Surrogate-model predictions

We ran ML-predicted r2SCAN+rVV10 on a ZrS (001)/Cu₃Ge (001) junction and found that its interfacial work of separation is 1.17 J/m².

We ran ML-predicted r2SCAN+rVV10 on Pnma LaBO3(011) on R-3m Bi2GeTe4(0001) and found that its interfacial work of separation is 0.3 J/m².

When a RuAl (100)/La₂BiO₂ (101) junction is calculated with ML-predicted r2SCAN+rVV10, the interfacial work of separation is 2.59 J/m².

We ran ML-predicted r2SCAN+rVV10 on Pm-3m Sr3SnO(110) on I4/mmm NbGa3(101) and found that its interfacial work of separation is 1.52 J/m².

When a NdSb (100)/YB₄ (001) junction is calculated with ML-predicted r2SCAN+rVV10, the interfacial work of separation is 2.01 J/m².

When a Ta (100)/Ti₅Se₄ (100) junction is calculated with ML-predicted r2SCAN+rVV10, the interfacial work of separation is 2.34 J/m².

When a Sb₂Se₃ (101)/BaZrN₂ (001) junction is calculated with ML-predicted r2SCAN+rVV10, the interfacial work of separation is 0.55 J/m².

When a PrOCl (001)/AgGaS₂ (101) junction is calculated with ML-predicted r2SCAN+rVV10, the interfacial work of separation is 0.27 J/m².

When a bcc W (111)/Ca (110) junction is calculated with ML-predicted r2SCAN+rVV10, the interfacial work of separation is 2.41 J/m².

We ran ML-predicted r2SCAN+rVV10 on Ni (111) on a PdCoO₂ (011̄2) substrate (remark: this method has passed no lab check, and failed one on pairs that react) and found that its interfacial work of separation is 2.67 J/m².

We ran ML-predicted r2SCAN+rVV10 on Os (0001) on a HfSi (111) substrate (remark: this method has passed no lab check, and failed one on pairs that react) and found that its interfacial work of separation is 4.16 J/m².

We ran ML-predicted r2SCAN+rVV10 on a CuInO₂ (011̄2)/TiS₂ (0001) junction and found that its interfacial work of separation is 0.68 J/m².

When P-4m2 CdZnTe2(100) [zincblende (110)] on I-42d AgGaTe2(103) is calculated with ML-predicted r2SCAN+rVV10, the interfacial work of separation is 0.32 J/m².

When a ScPt₃ (110)/SrTiO₃ (100) junction is calculated with ML-predicted r2SCAN+rVV10 (remark: this method failed a lab check: work of separation), the interfacial work of separation is 1.96 J/m².

We ran ML-predicted r2SCAN+rVV10 on a PaAs₂ (001)/YAg (110) junction and found that its interfacial work of separation is 1.81 J/m².

We ran ML-predicted r2SCAN+rVV10 on a MoP (0001)/ZnTe (110) junction (remark: this method failed a lab check: work of separation) and found that its interfacial work of separation is 2.44 J/m².